compound  symmetry  case  theory  remark  result
Sr6ScN5  P63/mcm  -  ML-r2SCAN  -  me* 0.34 m_0
amorphous Ge0.4Se0.38Al0.22  -  -  ML-r2SCAN  a learned potential made the glass  low-frequency dielectric constant 15.5
Fd-3m TiW(111) [bcc (111)] on P-4m2 HgCdTe2(100) [zincblende (110)]  -  -  ML-r²SCAN+rVV10 with HSE06 band edges  this method failed a lab check  electron Schottky barrier -0.37 eV
Ba2BiInS5  Cmc21  N on S's site  ML-DD-RSH-CAM  further charges may be stable  charge-state transition level (0/-) referenced to the VBM 0.81 eV
P  Cmce  Sn at infinite dilution  ML-r²SCAN+rVV10  -  heat of solution ΔH_sol from the pure element 0.92 eV
Rb2Li14Pb3O14  Immm  Li vacancy defect  ML-r²SCAN with HSE06 band edges  further charges may be stable  charge-state transition level (0/-) referenced to the VBM 1.19 eV
V2AgC  P63/mmc  (0001) facet  ML-RPBE  -  RPBE-calculated adsorption energy E_ads for OH -1.28 eV
CdZr3As6  C2/m  -  ML-r2SCAN  -  enthalpy of formation -0.77 eV atom⁻¹
Ba3MgAu4  Cmcm  -  ML-r2SCAN  -  predicted bandgap 0.00 eV
tetragonal CuGaSe2 (110) covered by cubic SnF3 (110), coincidence cell 2  -  -  ML-r²SCAN+rVV10  this method failed a lab check  ideal work of separation 0.38 J m⁻²
Au3Al7  Im-3m  -  ML-r2SCAN  -  plasma frequency ωp 5.07 eV
Al12Co8Si3Sb12As2  P1  -  ML-PBEsol  -  enthalpy of formation -0.28 eV atom⁻¹
amorphous P58Si42 oxide  -  -  ML-r²SCAN+rVV10  a learned potential made the glass  formation energy -2.52 eV atom⁻¹
Bi (0001) in contact with YAlO3 (100) (orthorhombic perovskite structure)  -  -  ML-r²SCAN+rVV10 with HSE06 band edges  -  electron Schottky barrier 3.62 eV
monolayer α-In2Se3 (octahedral In down) on In(101)  -  -  ML-r²SCAN+rVV10 with HSE06 band edges  this method failed a lab check  electron Schottky barrier -0.55 eV
MgSn2HgAu4S8  R3  -  ML-r2SCAN  -  me* 0.31 m_0
amorphous silicon strontium lanthanum oxynitride (Si0.66Sr0.23La0.11O0.686N0.686)  -  -  ML-r²SCAN with HSE06's shift  a learned potential made the glass; this method failed a lab check  predicted Eg (Tauc) 4.55 eV
HgCdS2  Pmc21  evaluated at temperature T = 300 K  ML-r2SCAN  -  monoisotopic lattice thermal conductivity 1.14 W/(m·K)
Tl3ErSe3  R-3  -  ML-HSE06  4f levels left out  predicted bandgap 1.49 eV
chalcopyrite BeSiP2  -  Al interstitial  an ML model of the study of a defect (r²SCAN, against HSE06's band edges)  further charges may be stable  E_f(defect) at EF = (EV + EC)/2 for the most favorable chemical potentials 3.86 eV
amorphous Y0.62La0.27Si0.11O1.55  -  -  ML-r2SCAN  a learned potential made the glass  formation energy -3.47 eV atom⁻¹
BaLaAgSe3  P21/m  (10-1) facet, from the bulk band edges  ML-r²SCAN+rVV10  -  ionization energy 3.77 eV
MgZnBe2Se4  P-1  -  ML-r2SCAN  -  modulus of rigidity 32.4 GPa
YNb3C3  R3m  Vac_Y migration, path: the easiest  ML-r²SCAN on a learned potential's paths  -  diffusion energy barrier 2.55 eV
LaBiCu2O2Se2  P4mm  Zr atom occupying a La lattice site  ML-r²SCAN with HSE06 band edges  further charges may be stable  charge-state transition level (+/0) referenced to the VBM 1.04 eV
amorphous Co56B36Al8 oxide  -  -  ML-r²SCAN+rVV10  a learned potential made the glass  formation energy -2.10 eV atom⁻¹
orthorhombic SrZrO3 (010) covered by tetragonal Mg2NF (001)  -  -  ML-r²SCAN+rVV10  this method failed a lab check  ideal work of separation 2.67 J m⁻²
LaSc2GaCu4  P1  -  ML-r²SCAN, quasi-harmonic to first order  -  r2SCAN-calculated average linear thermal expansivity at T = 300 K 13.5 ppm/°C
a-Hf0.7B0.3O1.85/4H-SiC  -  -  ML-r²SCAN with hybrid band edges  a learned potential made the glass; this method failed a lab check  CBO (Hf0.7B0.3O1.85 − 4H-SiC) 1.25 eV
Pnnm OsP2(101) on F-43m SiC(100)  -  -  ML-r²SCAN+rVV10 with HSE06 band edges  -  VBO (OsP2 − SiC) 1.10 eV
interface of β-Ga2O3 with β-Al0.75In0.5Ga0.75O3, coherently strained to (001)-oriented β-Al0.25Ga1.75O3  -  -  an ML model of a dielectric-dependent hybrid+SOC  this method failed a lab check  CBO (β-Al0.75In0.5Ga0.75O3 − β-Ga2O3) 0.03 eV
Sb2Te2Se  R-3m  (10-11) facet  ML-r²SCAN+rVV10  -  work function φ 4.64 eV